Estimates, from a fitted model

For each compound: ML-estimated band gap [eV]; ML-estimated bulk modulus [GPa]; ML-estimated Debye temperature [kelvin]; ML-estimated shear modulus [GPa]
Rb2ZnSb(SeH)Se3, 2.17 17.0 151 8.8
PrLu6GaO12, 5.33 158 397 71
RbScTe2, 1.70 31.4 195 19.2
Pt3Cl3OBr, 1.38 41.0 152 13.7
Cd(ReO4)2, 4.09 22.9 194 12.1
LiBi3SiS7, 1.53 41.1 219 20.3
Ba3CeAlO6, 3.56 97 336 47.2
Sn0.69Ca0.31S, 1.28 45.6 263 25.8